- BaSO4(001)/Al3Sc(111) interface: ML-r²SCAN+rVV10 with HSE06 band edges ΦBn 3.29 eV
- face-centered cubic Rh(110)/rhombohedral GeSb2Te4(0001) contact: ML-r²SCAN+rVV10 with HSE06 band edges (remark: this method failed a lab check) ΦBn 0.13 eV
- LiTaO3(11−20)/Pb(111) interface: ML-r²SCAN+rVV10 with HSE06 band edges ΦBn 0.94 eV
- Y4CuAu3Si4 in #194: ML-DFT-r2SCAN E_f -0.85 eV atom⁻¹
- monolayer Bi2Se3 on Co(0001): ML-r²SCAN+rVV10 unrelaxed W_sep 1.94 J/m2
- Sn2OBr2 in #12: ML-r²SCAN+rVV10 hole mass 0.95 m0
- TlScGeCl6 in #149: ML-r²SCAN+rVV10 electron effective mass 8.7 m0
- Ca3GeAu3 in Imm2: ML-DFT-r2SCAN bulk elastic modulus 57 GPa